Machine-learning estimates, not calculations

[surrogate r2SCAN+rVV10] P63/m Nb3S4(11-20) on Im-3m Fe(111): W_sep = 2.09 J/m2
[surrogate r2SCAN+rVV10] film of bismuth(0001) on tungsten dioxide (100) (remark: this method has passed no lab check, and failed one on pairs that react): W_sep = 0.67 J/m2
[surrogate r2SCAN+rVV10] tetragonal tantalum arsenide (001)/orthorhombic ditungsten carbide (010) junction: W_sep = 4.67 J/m2
[surrogate r2SCAN+rVV10] cubic carbon(110)/hexagonal cadmium selenide (11-20) junction: W_sep = 1.23 J/m2